ML estimates for materials that may not exist (not simulated directly).

ML-r2SCAN run on C3Ti2W2 in C2/m, no. 12 finished: shear modulus = 160 GPa